Surrogate-model predictions for known or invented materials (not simulated directly):

La2HfP2N6 in R-3m was studied in ML-r²SCAN shifted to the HSE06 gap, where its α_direct at λ = 589 nm equals 0.0 per μm.